Estimates, from a fitted model

For each compound: ML-estimated Debye temperature [K]; ML-estimated shear modulus [gigapascals]; ML-estimated formation enthalpy per atom [eV/atom]; ML-estimated mean atomic volume [Å³]; ML-estimated Young's modulus [gigapascals]
Sr2NiTe0.21Mo0.79O6 419 59 -2.44 12.20 150
LiPd2Ge0.99Si0.01 243 32.8 -0.63 13.46 90
Ag1 Ba5 Sn2 152 12.6 -0.59 41.0 32
rhombohedral Sn4 Sr3 (space group R-3) 200 19.7 -0.62 32.9 49
La2Ni2Sn 220 25.9 -0.54 22.6 72
Rb0.98Cs0.02I 107 4.97 -1.71 49.5 13
Ce1 S4 Sb1 248 21.1 -1.15 24.4 53
cubic B5 O12 Yb3 (space group Ia-3d) 598 94 -3.23 9.87 240
Hg1 I4 Li2 107 5.8 -0.96 34.9 15
Os1 P1 Tm1 304 79 -1.00 17.11 200
Mg2CuBr2O2 278 24.2 -1.94 16.77 63
Ta2V2.3Si1.7 412 114 -0.51 14.66 300
rhombohedral Ba0.9Sr0.1Pb3 (space group R-3m) 130 16.2 -0.47 33.2 43
Bi1 Sb7 Se12 176 15.7 -0.26 27.1 39
Au1 Hg1 112 14.5 -0.06 19.27 40
As4 Fe4 Rb1 Sr1 263 32.5 -0.48 20.4 80